Estimates, from a fitted model

Furthermore, Si<sub>3</sub>P<sub>4</sub> exhibits an ML-estimated energy gap of 2.2 eV.

Property summary for ErCd<sub>2</sub>Rh<sub>2</sub> (I4/mmm, #139): ML-estimated lattice parameter a, 1.76 Angstrom.

Ba<sub>2</sub>In<sub>0.7</sub>Yb<sub>0.3</sub>NbCe<sub>0.018</sub>O<sub>6.04</sub> is characterized by an ML-estimated relative permittivity of 31.4.

At ambient conditions the ML-estimated average volume per atom of EuBSe<sub>3</sub>O<sub>12</sub> (C2/c, #15) is 13.5 Å³.

ML-estimated highest Raman-active frequency of SmOF (samarium oxide fluoride) is 480 cm⁻¹ at RT.

Example 2.3. RbBeAs has an ML-estimated effective mass of electrons of 0.401 m0.

Ga<sub>1.92</sub>In<sub>0.08</sub>O<sub>3</sub> | ML-estimated static dielectric constant | 10.5

For Eu<sub>2</sub>Mg<sub>3</sub>F<sub>10</sub>: ML-estimated formation enthalpy ≈ -3.9 eV/atom

props['Sr<sub>0.27</sub>Ba<sub>0.73</sub>SnS<sub>3</sub>']['ML-estimated energy gap'] = '3.2 electron volts'

The ML-estimated thermal conductivity of Cu<sub>0.66</sub>Tl<sub>0.22</sub>Ag<sub>0.1</sub>InTe<sub>2</sub> (I-42d, #122) equals 0.93 W m⁻¹ K⁻¹.

The ML-estimated band gap of Mg<sub>2</sub>Ga<sub>2</sub>S<sub>5</sub> is on the order of 3.79 eV.

If I recall correctly, K<sub>2</sub>AsHO<sub>4</sub> [P3<sub>1</sub>12, #151] has an ML-estimated lattice constant of 7.1 Å.

Short answer: ML-estimated Hill shear modulus of Os<sub>0.65</sub>Cr<sub>0.35</sub>N<sub>2</sub> is 112 GPa.

Inset: AlCd<sub>2</sub>AgTe<sub>4</sub>; ML-estimated band gap = 1.69 eV.

TlAg<sub>9</sub>Se<sub>5</sub> -> ML-estimated thermal conductivity k: 0.145 W/mK

The ML-estimated room-temperature resistivity of BEu is usually quoted as 218 μΩ-cm.